Surrogate-model predictions

At the ML-predicted HSE level, Ni_{i}-S_{As} in cubic gallium arsenide shows an E_bind for Fermi energy at mid-gap (energy released on pairing) of 0.09 eV.
According to ML-HSE, Ti_{In}-N_{O} in bixbyite indium oxide has an E_bind for Fermi level at the host's own trapped hole's level (energy released on pairing) of -1.11 eV.
At the ML-r²SCAN level, Al diffusing interstitially in zinc selenide (space group F-43m, cubic) (zinc-blende, charge state 0) shows a migration barrier of 1.04 eV.
At the estimated HSE level, I_{O}-F_{O} in ceria (CeO2) shows an E_bind for neutral defects (energy released on pairing) of 0.88 eV.